# A fitted model's guesses for known or invented materials (not first-principles results)

With ML-r2SCAN, we obtain for a neutral Al-site vacancy (V_Al) in BaMn2Al9 (space group P6/mmm, no. 191) (aluminum chemical potential at its upper limit) a change in total magnetization of 0.4 μB.
Calculations on a neutral Sr vacancy in Sr2NF (space group Fd-3m) (Sr-rich) with ML-r2SCAN yield a change in total magnetization of 2.0 μB.
With ML-r2SCAN, we obtain for a neutral In-site vacancy (V_In) in Zr6InN (space group R32, no. 155) (indium chemical potential at its upper limit) a change in total magnetization of 0.0 μB.
With ML-r2SCAN, we obtain for a neutral O vacancy in RbHSeO3 (space group P-1) (O-rich) a change in total magnetization of 0.0 μB.
With ML-r2SCAN, we obtain for a neutral Ir vacancy in Ba9Ir2Rh (space group P4bm) (Ir-rich) a change in total magnetization of 0.0 μB.
Calculations on a neutral O-site vacancy (V_O) in LuHO (lutetium oxyhydride) (space group F-43m, no. 216) (oxygen chemical potential at its upper limit) with ML-r2SCAN yield a change in total magnetization of 0.0 μB.
Calculations on a neutral P-site vacancy (V_P) in CaRh3P2 (space group P6/mmm, no. 191) (phosphorus chemical potential at its upper limit) with ML-r2SCAN yield a change in total magnetization of 0.0 μB.
With ML-r2SCAN, we obtain for a neutral Ni vacancy in ZrNi4Au (space group F-43m) (Ni-rich) a change in total magnetization of 0.0 μB.
Calculations on a neutral Se-site vacancy (V_Se) in SbSe (space group I-43m, no. 217) (selenium chemical potential at its upper limit) with ML-r²SCAN+rVV10 yield a change in total magnetization of 0.0 μB.
With ML-r2SCAN, we obtain for a neutral Zr vacancy in Pb2ZrTiO6 (space group P4mm) (Zr-rich) a change in total magnetization of 2.5 μB.
Calculations on a neutral C-site vacancy (V_C) in WC (tungsten carbide) (space group P-6m2, no. 187) (carbon chemical potential at its upper limit) with ML-r2SCAN yield a change in total magnetization of 0.0 μB.
With ML-r2SCAN, we obtain for a neutral Sn vacancy in Tm3CuSnS7 (space group P63) (Sn-rich) (remark: 4f moments left out) a change in total magnetization of 0.0 μB.
Calculations on a neutral Se-site vacancy (V_Se) in PtSe (space group P42/m, no. 84) (selenium chemical potential at its upper limit) with ML-r2SCAN yield a change in total magnetization of 0.0 μB.
Calculations on a neutral Se vacancy in CoGa2Se4 (space group I-4) (Se-rich) with ML-r2SCAN yield a change in total magnetization of 0.0 μB.
Calculations on a neutral Zr-site vacancy (v_Zr) in ZrNbV2Ge2 (space group P4mm, no. 99) (zirconium chemical potential at its upper limit) with ML-r2SCAN yield a change in total magnetization of 0.0 μB.
Calculations on a neutral O vacancy in Ca4P2O9 (space group P-3c1) (O-rich) with ML-r2SCAN yield a change in total magnetization of 0.0 μB.